Estimated by a model fitted to DFT

Formula & Method & Remark & Result \\
\hline
Ni$_3$Si (110) (Pm$\bar{3}$m) on a MgRh$_2$O$_4$ (110) (Fd$\bar{3}$m) substrate & ML-r²SCAN+rVV10 & this method failed a lab check: work of separation & work of interfacial separation 3.7 J m-2 \\
Mg$_2$Ge (111) (Fm$\bar{3}$m) on a C (111) (Fd$\bar{3}$m) substrate & ML-r²SCAN+rVV10 & - & work of interfacial separation 2.2 J m-2 \\
LuS (100) (Fm$\bar{3}$m) on a LaGa$_2$ (10$\bar{1}$2) (P6/mmm) substrate & ML-r²SCAN+rVV10 & - & work of interfacial separation 1.3 J m-2 \\
P63/mmc Ru(0001) on P42/mnm RuO2(101) & ML-r²SCAN+rVV10 & - & work of interfacial separation 3 J m-2 \\
P63/mmc TiSe(10-10) on Immm Nb3B4(001) & ML-r²SCAN+rVV10 & - & work of interfacial separation 2.3 J m-2 \\
Ag (111) (Fm$\bar{3}$m) on a Nb (110) (Im$\bar{3}$m) substrate & ML-r²SCAN+rVV10 & - & work of interfacial separation 2.9 J m-2 \\
P63/mmc C(0001) on Fddd Sc2S3(001) & ML-r²SCAN+rVV10 & this method failed a lab check: work of separation & work of interfacial separation 0.3 J m-2 \\
Nb(110) on LaGaO3(010) (orthorhombic perovskite structure) & ML-r²SCAN+rVV10 & this method failed a lab check: a work of adhesion's change between two substrates & work of separation (WoS) 3.4 J m-2 \\
CuAl (11$\bar{2}$) (C2/m) on a Sc$_3$InN (110) (Pm$\bar{3}$m) substrate & ML-r²SCAN+rVV10 & - & work of interfacial separation 2.6 J m-2 \\
Ta (110) (Im$\bar{3}$m) on a HfB$_{12}$ (100) (Fm$\bar{3}$m) substrate & ML-r²SCAN+rVV10 & - & work of interfacial separation 5.5 J m-2 \\
TbHg (110) (Pm$\bar{3}$m) on a LuPd (100) (Pm$\bar{3}$m) substrate & ML-r²SCAN+rVV10 & - & work of interfacial separation 2.4 J m-2 \\
P63/mmc Dy(0001) on Cmcm CaAg(010) & ML-r²SCAN+rVV10 & - & work of interfacial separation 1.5 J m-2 \\
TiN (001)/Nb$_2$O$_5$ (110) (B-type pentoxide structure) interface & ML-r²SCAN+rVV10 & this method failed a lab check: a work of adhesion's change between two substrates & work of separation (WoS) 1.4 J m-2 \\
Mg (0001)/Y$_2$SiO$_5$ (001) (X2 oxyorthosilicate structure) interface & ML-r²SCAN+rVV10 & this method failed a lab check: a work of adhesion's change between two substrates & work of separation (WoS) 0.8 J m-2 \\
AgMg (110)/Ta-terminated Ta$_2$N (10$\bar{1}$1) (ε-Fe2N structure) interface & ML-r²SCAN+rVV10 & this method has passed no lab check, and failed one on pairs that react & work of separation (WoS) 3 J m-2 \\
MgSiAs$_2$ (110) (I$\bar{4}$2d) on a Na$_2$HgO$_2$ (001) (I4/mmm) substrate & ML-r²SCAN+rVV10 & - & work of interfacial separation 0.5 J m-2 \\
P-3m1 Ni2In3(01-11) on R-3m Sb(0001) & ML-r²SCAN+rVV10 & - & work of interfacial separation 0.9 J m-2 \\
HfIr$_3$ (111) (Pm$\bar{3}$m) on a Co (111) (Fm$\bar{3}$m) substrate & ML-r²SCAN+rVV10 & - & work of interfacial separation 4.5 J m-2 \\
Fm-3m Co2MnAl(110) on Fm-3m AgBr(110) & ML-r²SCAN+rVV10 & this method failed a lab check: work of separation & work of interfacial separation 1.6 J m-2 \\
BaMoO$_3$ (111) (Pm$\bar{3}$m) on a NdB$_6$ (111) (Pm$\bar{3}$m) substrate & ML-r²SCAN+rVV10 & - & work of interfacial separation 2.8 J m-2 \\
Pt (110) (Fm$\bar{3}$m) on a Mg$_2$NF (101) (I4$_1$/amd) substrate & ML-r²SCAN+rVV10 & this method failed a lab check: work of separation & work of interfacial separation 1.8 J m-2 \\
LuMg (100) (Pm$\bar{3}$m) on a Ti$_2$AlC (0001) (P6$_3$/mmc) substrate & ML-r²SCAN+rVV10 & - & work of interfacial separation 2.9 J m-2 \\
P63/mmc Ti3Al(10-10) on P63/mmc Tc(0001) & ML-r²SCAN+rVV10 & - & work of interfacial separation 5 J m-2 \\
P63mc ZnS(10-10) on Fm-3m PbSe(111) & ML-r²SCAN+rVV10 & - & work of interfacial separation 0.4 J m-2 \\